Formula & Functional & Remark & Density (d) [g/cm3] \\
\hline
amorphous Hf63Zr32Si5 oxide & ML-r2SCAN+rVV10 & a learned potential made the glass & 7.88 \\